Within ML-BEEF-vdW, on RPBE's structures, the (1 1 0) face of LaAuPbO in P4/nmm is found to have a ΔE_ads of O* (DFT, BEEF-vdW) of 0.0 eV.
Within ML-r2SCAN, amorphous Mo66Pt34 (remark: a learned potential made the glass; the modulus is about 15% above a fully relaxed glass's) is found to have an elastic modulus of 169 GPa.
Within ML-HSE06, I on Se's site in BaB2Se4 in Cccm (remark: further charges may be stable) is found to have a (0/1+) charge transition level above the VBM of 2.1 eV.
orthorhombic Nb3B4(101)/cubic C(100) was studied in ML-r2SCAN+rVV10 with HSE06 band edges (remark: this method failed a lab check), where its φ_Bn equals 4.3 eV.
a ScCo/GaN(10-10) Schottky junction was studied in ML-r2SCAN, where its interface energy E_int equals 0.1 J m-2.
InSe monolayer contacted by Zn(10-10) was studied in ML-r2SCAN+rVV10, where its unrelaxed work of adhesion equals 0.3 J m-2.
Within ML-r2SCAN+rVV10, Bi2In4O9 in P2_1/m is found to have a κ_L (avg., isotopically pure, 300 K, r2SCAN-BTE) of 2.6 W/m·K.
Within ML-r2SCAN on a learned potential's paths, Al vacancy hopping in Ti2PdAl8 in P4/mmm (path: the easiest) is found to have a migration barrier of 0.7 eV.
Within an ML model of a learned potential, amorphous As11Ga7Se82 is found to have a mass density (ρ) of 4.2 g/cm^3.
CaMgGe2P4 in I-4 was studied in an ML model of an optimally tuned hybrid with spin-orbit coupling, where its estimated electronic band gap equals 2.1 eV.
monolayer BiOCl on NiSi2(111) was studied in ML-r2SCAN+rVV10, where its unrelaxed work of adhesion equals 0.3 J m-2.
Within ML-r2SCAN, Sc2RuGaC in P4/mmm is found to have a ΔH_f of -0.6 eV atom⁻¹.
Cs3W2I9 in P63/mmc was studied in ML-r2SCAN+U+rVV10, where its valence-band hole effective mass equals 2.3 m0.
CuMg2GaSe4 in Pmn2_1 was studied in ML-r2SCAN, where its electronic contribution to the dielectric constant from r2SCAN equals 6.0.
C5H2N4 in Pca2_1 was studied in ML-r2SCAN, where its bulk modulus B_0 equals 10 GPa.
The (1 0 0) face of CdAlPS in P2 was studied in ML-r2SCAN+rVV10, where its IP equals 6.0 eV.
YFeSe2O8 in P-1 was studied in ML-r2SCAN+U, where its estimated electronic band gap equals 2.8 eV.
glassy (La2O3)0.5(Ga2O3)0.25(Al2O3)0.25 was studied in ML-r2SCAN (remark: a learned potential made the glass), where its ΔE_form equals -3.2 eV atom⁻¹.
The (0 1 0) face of V2PdNbO8 in Cmm2 was studied in ML-r2SCAN, where its WF equals 6.0 eV.
Within ML-HSE06 + spin-orbit coupling, the Si–Al0.4375Ga0.5625As heterointerface, (110) orientation, at the in-plane lattice constant of GaAs (remark: this method failed a lab check) is found to have a conduction band offset ΔE_c (positive if lower in Si) of 0.7 eV.
The (1 0 2) face of Pt2FeGa in P2_1 was studied in ML-r2SCAN, where its r²SCAN ΔE_ads(O) equals 0.2 eV.
Within ML-r2SCAN with HSE06's shift, glassy Mg0.7Zr0.3O0.571N0.486 (remark: a learned potential made the glass; this method failed a lab check) is found to have an estimated optical band gap E_g from the Tauc plot of 3.3 eV.
Zr3Mn3Ge2Al in P-62m was studied in ML-r2SCAN, where its bulk modulus B_0 equals 112 GPa.
Within ML-HSE06, an I-for-Te substitution (ITe) in molybdenum(IV) telluride in P-6m2 (remark: further charges may be stable) is found to have a (0/1+) charge transition level above the VBM of 1.0 eV.
Within ML-r2SCAN, TlYPo2 in I4/mcm is found to have a modulus of elasticity in shear of 17 GPa.
Within ML-r2SCAN+rVV10, orthorhombic AuSn4(010) deposited on tetragonal CuAu(101) (remark: this method failed a lab check) is found to have a work of separation (WoS) of 1.6 J m-2.
Within ML-r2SCAN, the (0 0 1) face of Ta4AgB in P4/nbm is found to have a WF of 4.2 eV.
Within ML-r2SCAN, W5RhIr6 in Immm is found to have an intraband plasma frequency of 4.5 eV.
glassy Si0.83Mg0.09La0.08O1.269N0.401 was studied in an ML model of a learned potential, where its mass density (ρ) equals 2.9 g/cm^3.
Li on Hg's site in HgGeN2 in I-42d was studied in ML-HSE06 (remark: further charges may be stable), where its (1-/0) charge transition level above the VBM equals 0.1 eV.
YLuW2N6 in C2/c was studied in ML-r2SCAN, where its valence-band hole effective mass equals 1.4 m0.
The (112) surface of Mg4In2Bi15Sb2 in Pmma was studied in ML-r2SCAN+rVV10, where its WF equals 4.2 eV.